These calculated values have been blurred a little, so none is exact.

With exchange and correlation described by approximate r2SCAN+rVV10, the unrelaxed interfacial cleavage energy for single-layer WSi2N4 contacted by Pb(111) is about 0.17 J/m^2.
In this work, the work of separation with slabs frozen at the interface geometry for crystalline ScTaN2/a-Al2O3, with 4.5 interfacial O atoms per nm² (remark: a learned potential made the glass) at the approximate r2SCAN level is 4.0 J/m^2.
In approximate r2SCAN+rVV10, the unrelaxed interfacial cleavage energy associated with single-layer MoSi2N4 contacted by Sb(01-12) is about 0.28 J/m^2.
Modelling monolayer SnO on Sn(100) with approximate r2SCAN+rVV10, one finds that the unrelaxed interfacial cleavage energy is about 0.26 J/m^2.
The predicted unrelaxed interfacial cleavage energy for single-layer InSe contacted by Co(0001), using approximate r2SCAN+rVV10, is 1.36 J/m^2.
Our approximate r2SCAN+rVV10 estimate of the unrelaxed interfacial cleavage energy for single-layer SnSe contacted by Hf(0001) (remark: the sheet didn't stay whole) is 3.95 J/m^2.
The work of separation with slabs frozen at the interface geometry for Ni3Ru/a-ZrO2 (remark: a learned potential made the glass), according to approximate r2SCAN, is about 2.11 J/m^2.
Question: For crystalline ReW/a-HfO2, with 4.5 interfacial O atoms per nm² (remark: a learned potential made the glass), what is the work of separation with slabs frozen at the interface geometry in approximate r2SCAN? Answer: about 3.8 J/m^2.
The predicted work of separation with slabs frozen at the interface geometry for Au3Ni/a-ZrO2 (remark: a learned potential made the glass), using approximate r2SCAN, is 0.77 J/m^2.
In this work, the work of separation with slabs frozen at the interface geometry for crystalline Zr3Tl/a-ZrO2 (remark: a learned potential made the glass) at the approximate r2SCAN level is 4.18 J/m^2.
The work of separation with slabs frozen at the interface geometry obtained with approximate r2SCAN for Ni3Cr on amorphous HfO2 (remark: a learned potential made the glass) is about 2.30 J/m^2.
For reference, the approximate r2SCAN+rVV10 unrelaxed interfacial cleavage energy for single-layer GaSe contacted by VN(100) is 0.26 J/m^2.
For single-layer PtTe2 contacted by TaN(110) (remark: the sheet didn't stay whole), the approximate r2SCAN+rVV10 unrelaxed interfacial cleavage energy is 1.61 J/m^2.
